Approximate values from a learned model for known or invented materials (not first-principles results).

| formula | symmetry | functional | result |
|---|---|---|---|
| Ag₇Ba₂Si | P-4m2, no. 115 | ML-r2SCAN | bare plasma frequency ωpl 3.65 eV |
| LiP₅ | Pna2₁, no. 33 | ML-r2SCAN | CBM effective mass 0.69 m_0 |